Surrogate-model predictions

estimated r2SCAN+rVV10 run on hexagonal TiB2 (10-11) deposited on L12 ScRh3 (100) finished: work of separation = 5.21 J/m²
estimated r2SCAN+rVV10 run on CrB-type NiB (010) deposited on tetragonal Mn2Au (001) finished: work of separation = 3.13 J/m²
estimated r2SCAN+rVV10 run on cubic YMg (110) deposited on fcc Cu (111) finished: work of separation = 2.78 J/m²
estimated r2SCAN+rVV10 run on Pnma Ni2Si(101) on P63/mmc Ru(10-10) finished: work of separation = 4.89 J/m²
estimated r2SCAN+rVV10 run on orthorhombic Cu2ZnSiS4 (010) deposited on cubic Li2Se (111) finished: work of separation = 0.33 J/m²
estimated r2SCAN+rVV10 run on P-6m2 NbN(10-11) on I41md NbAs(103) finished: work of separation = 2.91 J/m²
estimated r2SCAN+rVV10 run on hexagonal Sr (10-11) deposited on tetragonal TmOI (001) (remark: this method failed a lab check: work of separation) finished: work of separation = 0.77 J/m²
estimated r2SCAN+rVV10 run on Imm2 Cu2SnTe3(010) on Fm-3m MgS(100) (remark: this method failed a lab check: work of separation) finished: work of separation = 0.27 J/m²
estimated r2SCAN+rVV10 run on trigonal CaO2H2 (0001) deposited on cubic K2PtCl6 (111) finished: work of separation = 0.39 J/m²
estimated r2SCAN+rVV10 run on Fm-3m ZrC(100) on P6/mmm VB2(10-12) finished: work of separation = 2.82 J/m²
estimated r2SCAN+rVV10 run on hexagonal AlB2 (0001) deposited on trigonal SrGeTeO6 (11-20) (remark: this method failed a lab check: work of separation) finished: work of separation = 3.85 J/m²
estimated r2SCAN+rVV10 run on orthorhombic LaAsTe (001) deposited on tetragonal AgGaSe2 (110) finished: work of separation = 0.64 J/m²
estimated r2SCAN+rVV10 run on A15 W (111) deposited on hexagonal Tm (0001) finished: work of separation = 4.24 J/m²
estimated r2SCAN+rVV10 run on cubic Ca (111) deposited on TaN (10-10) (P-62m) finished: work of separation = 2.91 J/m²
estimated r2SCAN+rVV10 run on monoclinic Ir4Si5 (001) deposited on orthorhombic Hf3AlN (001) finished: work of separation = 3.48 J/m²
estimated r2SCAN+rVV10 run on orthorhombic CaCl2 (010) deposited on rhombohedral RbNdS2 (10-14) finished: work of separation = 0.52 J/m²
estimated r2SCAN+rVV10 run on hexagonal Tm (0001) deposited on body-centered cubic Li (110) finished: work of separation = 1.6 J/m²
estimated r2SCAN+rVV10 run on orthorhombic BaPdS2 (110) deposited on orthorhombic SrH2 (001) finished: work of separation = 0.88 J/m²
estimated r2SCAN+rVV10 run on hexagonal Mn5Ge3 (10-10) deposited on cubic SrTl (111) finished: work of separation = 1.58 J/m²
estimated r2SCAN+rVV10 run on B2 TmTl (110) deposited on cubic TaN (100) finished: work of separation = 2.07 J/m²
estimated r2SCAN+rVV10 run on orthorhombic Pb3O4 (110) deposited on orthorhombic K2PtS2 (011) finished: work of separation = 0.78 J/m²
estimated r2SCAN+rVV10 run on tetragonal ZnGa2Se4 (100) deposited on matlockite-type CaHBr (001) finished: work of separation = 0.19 J/m²
estimated r2SCAN+rVV10 run on P63/mmc VP(10-10) on Pnnm RuSb2(101) (remark: this method failed a lab check: work of separation) finished: work of separation = 1.82 J/m²
estimated r2SCAN+rVV10 run on P63mc Ru7B3(11-20) on Pm-3m HfRu(110) finished: work of separation = 5.26 J/m²
estimated r2SCAN+rVV10 run on L-Mg2NF (001) deposited on cubic CaS (100) finished: work of separation = 1 J/m²
estimated r2SCAN+rVV10 run on orthorhombic ZnGeN2 (010) deposited on orthorhombic NdBO3 (100) finished: work of separation = 1.39 J/m²
estimated r2SCAN+rVV10 run on cubic perovskite KTaO3 (110) deposited on α-CaF2 (110) finished: work of separation = 1.14 J/m²
estimated r2SCAN+rVV10 run on trigonal Se (10-10) deposited on orthorhombic OsP2 (010) finished: work of separation = 1.21 J/m²
estimated r2SCAN+rVV10 run on tetragonal Ni3P (101) deposited on orthorhombic CaTi2O4 (001) finished: work of separation = 2.3 J/m²
estimated r2SCAN+rVV10 run on hexagonal Ti2GaC (0001) deposited on hexagonal LiO (0001) (remark: this method failed a lab check: work of separation) finished: work of separation = 10.85 J/m²
estimated r2SCAN+rVV10 run on cubic Sc3InN (111) deposited on monoclinic Nb2O5 (100) (remark: this method failed a lab check: work of separation) finished: work of separation = 3.45 J/m²
estimated r2SCAN+rVV10 run on hexagonal YSi2 (10-10) deposited on 4H-CdBr2 (0001) [4H polytype] (remark: this method failed a lab check: work of separation) finished: work of separation = 0.25 J/m²